crystal  space group  case  theory  remark  result
monoclinic Ca1 Ce1 Rb2 S4  #10  interstitial Ce  an ML model of the study of a defect (r2SCAN+rVV10, against HSE06's band edges)  further charges may be stable  ΔH_f of the defect at E_F = E_VBM + E_g/2 in its most favorable growth limit 1.06 eV
monoclinic barium metaborate  #9  interstitial Ba, Δμ at the growth limit of lowest defect ΔH_f  ML-r2SCAN+rVV10 with HSE06 band edges  further charges may be stable  formation energy for E_F in the middle of the band gap 3.18 eV
tetragonal zinc silicon diphosphide  #122  P-site O, Δμ at the growth limit of lowest defect ΔH_f  ML-r2SCAN with HSE06 band edges  further charges may be stable  formation energy for E_F in the middle of the band gap 2.11 eV
hexagonal B8 Ge1 K6 O19 Sc2  #176  H interstitial defect  an ML model of the study of a defect (r2SCAN, against HSE06's band edges)  further charges may be stable  ΔH_f of the defect at E_F = E_VBM + E_g/2 in its most favorable growth limit 1.52 eV
orthorhombic S1 Te4 Zn5  #44  Zn-site Li, Δμ at the growth limit of lowest defect ΔH_f  ML-r2SCAN+rVV10 with HSE06 band edges  further charges may be stable  formation energy for E_F in the middle of the band gap -0.28 eV
monoclinic barium aluminum silicate  #15  Al-site Mg, Δμ at the growth limit of lowest defect ΔH_f  ML-r2SCAN with HSE06 band edges  further charges may be stable  formation energy for E_F in the middle of the band gap 0.55 eV
CuGaGeSiP4  I-4  interstitial H  an ML model of the study of a defect (r2SCAN+rVV10, against HSE06's band edges)  further charges may be stable  ΔH_f of the defect at E_F = E_VBM + E_g/2 in its most favorable growth limit 1.84 eV
triclinic Ca2 Mg2 O12 Pb2 Te1 W1  #1  O-site F, Δμ at the growth limit of lowest defect ΔH_f  ML-r2SCAN+rVV10 with HSE06 band edges  further charges may be stable  formation energy for E_F in the middle of the band gap 0.59 eV
LaOF  Pnma  interstitial Ca  an ML model of the study of a defect (r2SCAN, against HSE06's band edges, with one trapped carrier's self-interaction removed)  further charges may be stable  ΔH_f of the defect at E_F = E_VBM + E_g/2 in its most favorable growth limit 1.74 eV
tetragonal Cd1 Hf2 Sb4 Zn1  #82  Pd interstitial defect  an ML model of the study of a defect (r2SCAN+rVV10, against HSE06's band edges)  further charges may be stable  ΔH_f of the defect at E_F = E_VBM + E_g/2 in its most favorable growth limit 1.22 eV
tetragonal silver gallium germanium sulfide  #82  Ge-on-Ga antisite, Δμ at the growth limit of lowest defect ΔH_f  ML-r2SCAN with HSE06 band edges  further charges may be stable  formation energy for E_F in the middle of the band gap 0.44 eV
Ba3GaN3  P63/m  Ga vacancy, in the growth that favours it most  ML-r2SCAN with HSE06 band edges  further charges may be stable  formation energy for E_F in the middle of the band gap 0.88 eV